Approximate values: calculated results with some random noise added.

Estimated binding energy (positive if they attract) (O_S(0) + Ti_Mo(-2) → O_S–Ti_Mo(-2)) for the O_S-Ti_Mo associate in molybdenite (MoS₂) (P6₃/mmc) (approximate r2SCAN): -0.1 eV.
Turning to Li on Zn's site next to Mg on Zn's site in wurtzite ZnO (P63mc), the approximate HSE06 transition level below conduction band (0/-1) amounts to 2.34 eV.
Property: binding energy (positive if they attract) (Ti_Zr(0) + Y_Zr(0) → Ti_Zr–Y_Zr(0)); system: the Ti_Zr-Y_Zr associate in monoclinic ZrO₂ (P2₁/c); approximate PBE0 value: 0.29 eV.
Approximate HSE06 predicts the energy relative to the main interface site (in place of Ga, in the second atomic layer of In0.5Ga0.5P) for Sn_Al, Sn_Ga or Sn_In at the In₀.₅Al₀.₅P/In₀.₅Ga₀.₅P(001) interface (1.55·10¹⁴ at./cm²) to be about 0.0 eV.
The segregation energy per defect obtained with approximate LDA (Quantum ESPRESSO, on a learned potential's structure) for a Σ13(320) grain boundary in Mo, second form, with C in hole 1 and C in hole 2 is -2.53 eV.
The short answer is that the approximate r2SCAN+rVV10 with HSE06 band edges hole barrier from the lower sheet into the upper for In2Se3-oct on MoS2 (remark: this method failed a lab check: barrier for holes) is about 0.79 eV.
For the Li_Zn-Li_Zn associate in ZnSe, we find the approximate HSE06 binding energy (positive if they attract) (between neutral defects) to be 0.56 eV.
Method: approximate r2SCAN; property: upper bound on the migration barrier (within the (0 1 0) plane); structure: migration of the gold interstitial in HfZrO₄ (Pc, ordered ferroelectric, 1- charge state) (remark: In r2SCAN a form with the displaced host atom further from the guest, or the host further rearranged, lies up to 0.1 eV below the lowest compact form); value: 1.31 eV.
The entry for the Mg_Al-Hᵢ associate in rhombohedral LaAlO₃ records the approximate HSE06 binding energy (positive if they attract) (between neutral defects) as about 6.1 eV.
The predicted transition level above valence band (0/-2) for the Ge_Al-Zn_Al associate in AlN, using approximate PBE0, is 5.5 eV.
Checked the approximate r2SCAN segregation energy (from the interior of Si) for Cl as an interstitial at the interface of Si0.5Ge0.5 on Si(111) (1.95×10¹⁴ per cm²) (remark: the alloy is an ordered stand-in) and got about -0.18 eV.
